Calculated results with some random noise added

[approximate hybrid DFT (HSE06)] Si, In at a substitutional site neighboring Al at a substitutional site: E_b for Al(Si)^-1 + In(Si)^0 ⇌ (Al(Si)-In(Si))^-1 (positive if bound) = 0.41 eV
[approximate hybrid DFT (HSE06)] Ga1 N1, Li at the Ga position neighboring C at the N position (remark: C_N–Li_Ga can rearrange into a lower defect): E_b for C(N)^-1 + Li(Ga)^-1 ⇌ (C(N)-Li(Ga))^-2 (positive if bound) = 0.17 eV
[approximate hybrid DFT (HSE06)] monoclinic HfO2, O vacancy neighboring Sc at the Hf position: E_b for neutral defects (positive if bound) = 3.92 eV
[approximate hybrid DFT (HSE06)] alpha-Al2O3, Zn at the Al position neighboring F at the O position: E_b for F(O)^+1 + Zn(Al)^-1 ⇌ (F(O)-Zn(Al))^0 (positive if bound) = 1.03 eV
[approximate hybrid DFT (HSE06)] 4H-SiC (P63mc), As on Si's site next to O on C's site: E_b for As(Si)^+1 + O(C)^+1 ⇌ (As(Si)-O(C))^+2 (positive if bound) = 0.3 eV